# Values estimated by a neural network

ML-r2SCAN+SOC predicts that HoCuF5 [No. 71] (remark: 4f levels left out) has a r2SCAN gap with the coupling of 1.66 eV.

ML-r2SCAN+SOC gives KY(BH4)4 (potassium yttrium borohydride) [No. 20] a r2SCAN gap with the coupling of 6.50 eV.

ML-r2SCAN+SOC predicts that Mg2ZnF6 [No. 162] has a r2SCAN gap with the coupling of 6.45 eV.

ML-r2SCAN+SOC predicts that LiVF6 [No. 166] has a r2SCAN gap with the coupling of 3.37 eV.

ML-r2SCAN+SOC gives RaSnIr3O9 [No. 188] a r2SCAN gap with the coupling of 0.27 eV.

ML-r2SCAN+SOC gives NpN5 [C2/m] a r2SCAN gap with the coupling of 0.36 eV.

ML-r2SCAN+SOC predicts that Rb2CaCd2O4 [No. 12] has a r2SCAN gap with the coupling of 1.79 eV.

ML-r2SCAN+SOC predicts that CsNaAl2O(AsO4)2 [No. 62] has a r2SCAN gap with the coupling of 4.47 eV.

ML-r2SCAN+SOC predicts that Ag2Mo2O5(TeO3)2 [No. 15] has a r2SCAN gap with the coupling of 2.23 eV.

ML-r2SCAN+SOC gives Y2MgSe4 [No. 166] a r2SCAN gap with the coupling of 2.07 eV.

ML-r2SCAN+SOC gives TlGaSb4 [No. 62] a r2SCAN gap with the coupling of 0.17 eV.

ML-r2SCAN+SOC predicts that Ba4Bi2S [I4/mmm] has a r2SCAN gap with the coupling of 0.36 eV.